In place of calculations or measurements, all entries below give a machine-learned model's estimate of what the named method would yield. Some random noise has been added.

The ML-HSE06 hybrid DFT result for the association energy (neutral defects, energy released on pairing) of Na_Zn–W_In in IGZO (P2/m, ordered alloy) is 1.4 eV.
The ML-HSE06 hybrid DFT functional places the association energy (neutral defects, isolated defects minus complex) for a nearest-neighbor Cl_O–Nb_i pair in rutile SnO2 at -0.6 eV.
The ML-HSE06 hybrid DFT result for the binding energy (positive if they attract) (between neutral defects) of interstitial Cl next to interstitial S in 4H-SiC (P63mc) is 1.3 eV.
The binding energy (positive if they attract) (between neutral defects) for the chlorine–nickel complex (Clᵢ–Ni_{Ga}) in gallium(III) phosphide (GaP), according to ML-HSE06 hybrid DFT, is 0.98 eV.
Property: binding energy (positive if they attract) (between neutral defects); system: a F substitutional on O adjacent to a Pt interstitial defect in alpha-alumina; ML-HSE06 hybrid DFT value: 1.4 eV.
[ML-HSE06 hybrid DFT] The binding energy (positive = bound) for neutral defects for interstitial Au next to interstitial Cl in bixbyite In2O3 (Ia-3) is about 1.76 eV.
Density functional theory with ML-HSE06 hybrid DFT puts the binding energy (positive if they attract) (between neutral defects) for an O vacancy complexed with substitutional Zr on the Si site in hafnon (hafnium orthosilicate) at 1.0 eV.
For a Hf monovacancy next to a Bi substitutional on Zr in ZrHfO4 (Pc, ordered alloy structure), the binding energy (positive if they attract) (between neutral defects) at the ML-HSE06 hybrid DFT level of theory is 3.1 eV.
The ML-HSE06 hybrid DFT data give the pairing energy (neutral defects, positive means attraction) for a defect pair of an interstitial Co atom and In substituting for Ti in anatase titanium dioxide as about 3.4 eV.
With the ML-HSE06 hybrid DFT functional, the binding energy (positive if they attract) (between neutral defects) for a defect pair of As at the P position and a P vacancy in zincblende GaP (F-43m, no. 216) works out to about 0.68 eV.
Density functional theory with ML-HSE06 hybrid DFT puts the association energy (positive means attraction) for neutral defects for a complex of oxygen incorporated on the arsenic sublattice and vanadium incorporated on the gallium sublattice in cubic gallium arsenide at about 1.07 eV.
The ML-HSE06 hybrid DFT number for the binding energy Eb for neutral defects (energy cost of separating the pair) of the H–O complex (H_i–O_i) in ZnO is about 2.4 eV.
With the ML-HSE06 hybrid DFT functional, the association energy (neutral defects, positive means attraction) for the H–Ti complex (H_i–Ti_i) in hafnium zirconium oxide (HfZrO4) (Pc, No. 7, atomically ordered alloy) works out to about 0.5 eV.
Method: ML-HSE06 hybrid DFT; property: pairing energy for neutral pair from neutral constituents (> 0 is attractive); structure: a vacancy of P next to Ga on In's site in zinc-blende InP (F-43m); value: 0.19 eV.
Going by ML-HSE06 hybrid DFT, the association energy for neutral defects (positive means attraction) for Br on Te's site next to interstitial S in zinc-blende CdTe (F-43m) should be 1.1 eV.
The binding energy (positive if they attract) (between neutral defects) for Zr-site B next to Zr-site Ba in monoclinic ZrO₂, according to ML-HSE06 hybrid DFT, is 0.2 eV.
